Estimates from a network trained on simulations for materials that may not exist (not calculations)

Within ML-HSE06 + SOC, an In0.25Ga0.75As0.625P0.375/GaP0.25As0.75 heterostructure (substrate: In0.625Ga0.375As0.4375P0.5625(001)) (remark: this method failed a lab check) is found to have a CBO (GaAs0.75P0.25 relative to In0.25Ga0.75As0.625P0.375) of 0.11 eV.